Approximate values from a learned model for known or invented materials

ML-HSE run on monoclinic Cs3 Pa1 Pb2 Se6 in C2/m, #12 finished: predicted minimum direct band gap with spin-orbit coupling = 2.3 eV
ML-r2SCAN+rVV10 run on monoclinic Cs2 Pb1 S2 in P21/c, #14 finished: predicted minimum direct band gap with spin-orbit coupling = 1.8 eV
ML-HSE run on orthorhombic Cd3 K2 S8 Sn2 in Aea2, #41 finished: predicted minimum direct band gap with spin-orbit coupling = 2.8 eV
ML-r²SCAN run on monoclinic Mg1 O12 Sr3 W4 in Pm, #6 finished: predicted minimum direct band gap with spin-orbit coupling = 0.6 eV